Q: What does ML-r2SCAN give for TaMoSi₂Sb₂ (P4mm)?
A: The reflectivity (450 nm) is 53 %.

Q: What does ML-r2SCAN+rVV10 give for Ca₃Se₂S (Pba2)?
A: The phonon free energy Fph(298 K) is -20 meV atom⁻¹.

Q: What does ML-r2SCAN give for ThCoNi₂Sn (I4₁/amd)?
A: The ρλ along the worst axis is 34 ×10⁻¹⁶ Ω m².

Q: What does ML-r2SCAN give for Zr2In (I4/mmm)?
A: The C_abs/V of a small sphere in water (700–1350 nm) is 5.5 μm²/μm³.